Machine-learning estimates, not calculations

Calculations on Fd-3m HfMo2(100) on Pnma CaSnO3(100) with ML-estimated r²SCAN+rVV10 (remark: this method failed a lab check: work of separation) yield a work per unit area to separate the interface into two free surfaces of 3.46 J/m^2.
Calculations on cubic Na(110)/trigonal PtSe$_2$(0001) with ML-estimated r²SCAN+rVV10 yield a work per unit area to separate the interface into two free surfaces of 1.08 J/m^2.
Calculations on P6/mmm LaZn5(0001) on Fm-3m LiBr(100) with ML-estimated r²SCAN+rVV10 (remark: this method failed a lab check: work of separation) yield a work per unit area to separate the interface into two free surfaces of 0.43 J/m^2.
With ML-estimated r²SCAN+rVV10, we obtain for R3m GeTe(11-20) on I-42d CuAlTe2(103) a work per unit area to separate the interface into two free surfaces of 0.45 J/m^2.
With ML-estimated r²SCAN+rVV10, we obtain for cubic VTc(110)/orthorhombic Rb$_2$P$_3$(111) (remark: this method failed a lab check: work of separation) a work per unit area to separate the interface into two free surfaces of 1.89 J/m^2.
Calculations on P63/mmc Ti3Al(10-10) on Fm-3m ThN(100) with ML-estimated r²SCAN+rVV10 yield a work per unit area to separate the interface into two free surfaces of 2.57 J/m^2.
With ML-estimated r²SCAN+rVV10, we obtain for tetragonal RuO$_2$(100)/hexagonal Co(0001) a work per unit area to separate the interface into two free surfaces of 3.06 J/m^2.
With ML-estimated r²SCAN+rVV10, we obtain for AgMg(110) on ZrO2(001) (tetragonal zirconia structure) (remark: this method failed a lab check: a work of adhesion's change between two substrates) a reversible work per unit area to separate the interface into two free surfaces of 1.05 J/m^2.
With ML-estimated r²SCAN+rVV10, we obtain for orthorhombic YCuS$_2$(100)/tetragonal Ba$_2$CaWO$_6$(110) a work per unit area to separate the interface into two free surfaces of 1.06 J/m^2.
With ML-estimated r²SCAN+rVV10, we obtain for hexagonal Ta$_3$AlC$_2$(0001)/orthorhombic Ca$_2$Al$_2$O$_5$(110) (remark: this method failed a lab check: work of separation) a work per unit area to separate the interface into two free surfaces of 1.54 J/m^2.
Calculations on tetragonal In(001)/tetragonal AuBr(001) with ML-estimated r²SCAN+rVV10 (remark: this method failed a lab check: work of separation) yield a work per unit area to separate the interface into two free surfaces of 0.3 J/m^2.
With ML-estimated r²SCAN+rVV10, we obtain for trigonal ZrTe$_2$(0001)/cubic FeCo(110) a work per unit area to separate the interface into two free surfaces of 1.28 J/m^2.
Calculations on W-terminated CuAl2-structured W$_2$B(001) with an Au(001) overlayer with ML-estimated r²SCAN+rVV10 (remark: this method has passed no lab check, and failed one on pairs that react) yield a reversible work per unit area to separate the interface into two free surfaces of 4.05 J/m^2.
With ML-estimated r²SCAN+rVV10, we obtain for cubic Mo(100)/orthorhombic WTe$_2$(001) a work per unit area to separate the interface into two free surfaces of 1.87 J/m^2.
With ML-estimated r²SCAN+rVV10, we obtain for Im-3m Na(110) on P6/mmm HfB2(10-11) a work per unit area to separate the interface into two free surfaces of 1.41 J/m^2.
With ML-estimated r²SCAN+rVV10, we obtain for K-terminated cubic perovskite-structured KMgF$_3$(001) with a Hf(0001) overlayer (remark: this method failed a lab check: a work of adhesion's change between two substrates) a reversible work per unit area to separate the interface into two free surfaces of 0.56 J/m^2.
Calculations on cubic LuS(100)/orthorhombic ZrGe(010) with ML-estimated r²SCAN+rVV10 yield a work per unit area to separate the interface into two free surfaces of 1.67 J/m^2.
With ML-estimated r²SCAN+rVV10, we obtain for cubic SrPd$_2$(111)/tetragonal W$_5$Si$_3$(110) a work per unit area to separate the interface into two free surfaces of 2.51 J/m^2.
With ML-estimated r²SCAN+rVV10, we obtain for Fm-3m CaSe(100) on Pa-3 PtAs2(110) a work per unit area to separate the interface into two free surfaces of 0.55 J/m^2.
Calculations on cubic RuGe(100)/tetragonal Sr$_4$As$_2$O(001) with ML-estimated r²SCAN+rVV10 yield a work per unit area to separate the interface into two free surfaces of 2.04 J/m^2.
Calculations on rhombohedral Ti$_8$C$_5$(01-12)/orthorhombic FeAl$_3$Si$_2$(100) with ML-estimated r²SCAN+rVV10 yield a work per unit area to separate the interface into two free surfaces of 2.82 J/m^2.
Calculations on rutile-structured MgF$_2$(100) with a V(110) overlayer with ML-estimated r²SCAN+rVV10 (remark: this method failed a lab check: a work of adhesion's change between two substrates) yield a reversible work per unit area to separate the interface into two free surfaces of 0.81 J/m^2.
Calculations on La(001) on InTaO4(−111) (wolframite structure) with ML-estimated r²SCAN+rVV10 (remark: this method failed a lab check: a work of adhesion's change between two substrates) yield a reversible work per unit area to separate the interface into two free surfaces of 2.88 J/m^2.
Calculations on Ir(111) on LaScO3(100) (orthorhombic perovskite structure) with ML-estimated r²SCAN+rVV10 (remark: this method failed a lab check: a work of adhesion's change between two substrates) yield a reversible work per unit area to separate the interface into two free surfaces of 1.62 J/m^2.